Calculated results with some random noise added

At the approximate HSE level, the N interstitial neighboring Sn on a lattice site in diamond cubic Si shows an Eb for Sn_Si (q = 0) + N_i (q = -1) -> (Sn_Si–N_i) (q = -1) (positive if bound) of -0.2 eV.
At the approximate HSE level, B on Si's site next to a vacancy of Si in 4H-SiC [P63mc] (remark: B_Si–v_Si can rearrange into a lower defect; v_Si can rearrange into a lower defect) shows an Eb for B_Si (q = -1) + Va_Si (q = -1) -> (B_Si–Va_Si) (q = -2) (positive if bound) of -0.19 eV.
At the approximate HSE level, the H interstitial neighboring F incorporated on the O sublattice in HfZrO4 [Pc, #7] (an ordered alloy) shows an Eb for F_O (q = +1) + H_i (q = -1) -> (F_O–H_i) (q = 0) (positive if bound) of 0.09 eV.
According to approximate HSE, Si incorporated on the In sublattice neighboring a P-on-In antisite defect in zinc-blende InP [F-43m, #216] has an Eb for EF = Ev + Eg/2 (positive if bound) of -0.41 eV.
According to approximate HSE, a vacant N site neighboring Mg incorporated on the B sublattice in hexagonal BN has an Eb for neutral pair from neutral constituents (positive if bound) of 6.29 eV.
According to approximate HSE, C incorporated on the O sublattice neighboring B incorporated on the Si sublattice in alpha-quartz SiO2 [P3_221, #154] (remark: B_Si–C_O(+3) may not be converged; the host may rearrange around B_Si–C_O(+3)) has an Eb for B_Si (q = +1) + C_O (q = +2) -> (B_Si–C_O) (q = +3) (positive if bound) of 5.57 eV.
At the approximate HSE level, Ti incorporated on the Ga sublattice neighboring Be incorporated on the Ga sublattice in beta-Ga2O3 shows an Eb for Be_Ga (q = -1) + Ti_Ga (q = 0) -> (Be_Ga–Ti_Ga) (q = -1) (positive if bound) of 0.21 eV.
According to approximate HSE, an oxygen–hafnium divacancy in polar orthorhombic HfO2 [Pca2_1, #29] (remark: v_Hf–v_O(-6) may not be converged; v_Hf(-4) may not be converged; v_Hf can rearrange into a lower defect) has an Eb for n-type limit, EF = Ec (positive if bound) of -0.37 eV.
According to approximate HSE, Hf on In's site next to a vacancy of O in bixbyite In2O3 [Ia-3] has an Eb for Hf_In (q = +1) + Va_O (q = +2) -> (Hf_In–Va_O) (q = +3) (positive if bound) of -1.09 eV.
At the approximate HSE level, a tellurium–cadmium divacancy in zinc-blende CdTe [F-43m, #216] shows an Eb for Va_Cd (q = -2) + Va_Te (q = +2) -> (Va_Cd–Va_Te) (q = 0) (positive if bound) of 1.53 eV.
At the approximate HSE level, Mg on Ti's site next to Nb on Ti's site in tetragonal SrTiO3 [I4/mcm] (remark: sensitive to the host's soft mode; the perfect host can distort, which the reference lacks; the host may rearrange around Mg_Ti(0)) shows an Eb for neutral pair from neutral constituents (positive if bound) of 2.72 eV.
At the approximate HSE level, N incorporated on the O sublattice neighboring N incorporated on the O sublattice in tetragonal GeO2 shows an Eb for N_O (q = -1) + N_O (q = 0) -> (N_O–N_O) (q = -1) (positive if bound) of 0.07 eV.
According to approximate HSE, the Cu interstitial neighboring Ca incorporated on the Al sublattice in α-Al2O3 [R-3c, #167] has an Eb for Ca_Al (q = 0) + Cu_i (q = +2) -> (Ca_Al–Cu_i) (q = +2) (positive if bound) of 1.6 eV.
According to approximate HSE, Mn incorporated on the Ga sublattice neighboring B incorporated on the Ga sublattice in hexagonal GaN has an Eb for B_Ga (q = 0) + Mn_Ga (q = -1) -> (B_Ga–Mn_Ga) (q = -1) (positive if bound) of 0.26 eV.
At the approximate HSE level, the Li interstitial neighboring Li incorporated on the Zn sublattice in zincite (ZnO) (remark: a level of Li_Zn(0) may be missing; Li_Zn probably holds its hole too weakly here) shows an Eb for neutral pair from neutral constituents (positive if bound) of 3.3 eV.
At the approximate HSE level, a vacant Y site neighboring Ca incorporated on the Y sublattice in cubic Y2O3 [Ia-3, #206] (remark: the host may rearrange around Ca_Y–v_Y(+1); the host may rearrange around v_Y(+2); a lower state of v_Y(+2) may be missing) shows an Eb for Ca_Y (q = -1) + Va_Y (q = +2) -> (Ca_Y–Va_Y) (q = +1) (positive if bound) of 0.71 eV.
At the approximate HSE level, Sr incorporated on the Zr sublattice neighboring Si incorporated on the Zr sublattice in m-ZrO2 (remark: the host may rearrange around Si_Zr–Sr_Zr(0); the host may rearrange around Sr_Zr(0)) shows an Eb for Si_Zr (q = 0) + Sr_Zr (q = 0) -> (Si_Zr–Sr_Zr) (q = 0) (positive if bound) of 1.13 eV.
According to approximate HSE, a vacant Al site neighboring Mg incorporated on the Al sublattice in rhombohedral LaAlO3 (remark: the host may rearrange around Mg_Al–v_Al(0); the host may rearrange around v_Al(+1)) has an Eb for Mg_Al (q = -1) + Va_Al (q = +1) -> (Mg_Al–Va_Al) (q = 0) (positive if bound) of 0.86 eV.
According to approximate HSE, a vacant Si site neighboring C incorporated on the Si sublattice in zinc-blende SiGe (an ordered alloy) (remark: C_Si–v_Si(0) can rearrange into a lower defect; C_Si–v_Si can rearrange into a lower defect; C_Si(0) can rearrange into a lower defect) has an Eb for neutral pair from neutral constituents (positive if bound) of 0.06 eV.
At the approximate HSE level, interstitial N neighboring B incorporated on the Al sublattice in wurtzite AlN shows an Eb for B_Al (q = 0) + N_i (q = -1) -> (B_Al–N_i) (q = -1) (positive if bound) of 1.57 eV.
At the approximate HSE level, Mg incorporated on the Zn sublattice neighboring Al incorporated on the Ga sublattice in InGaZnO4 [P2/m, #10] (an ordered alloy) shows an Eb for p-type limit, EF = Ev (positive if bound) of 0.06 eV.
According to approximate HSE, interstitial O neighboring the H interstitial in hexagonal La2O3 has an Eb for H_i (q = +1) + O_i (q = -2) -> (H_i–O_i) (q = -1) (positive if bound) of 0.82 eV.
According to approximate HSE, Si on Al's site next to Si on Al's site in zinc-blende AlAs [F-43m] has an Eb for neutral pair from neutral constituents (positive if bound) of 0.77 eV.
At the approximate HSE level, Mg incorporated on the Ti sublattice neighboring Ga incorporated on the Ti sublattice in rutile TiO2 [P4_2/mnm, #136] (remark: sensitive to the host's soft mode; the host may rearrange around Ga_Ti–Mg_Ti(+2)) shows an Eb for Ga_Ti (q = +1) + Mg_Ti (q = 0) + h⁺ -> (Ga_Ti–Mg_Ti) (q = +2) (positive if bound) of -0.13 eV.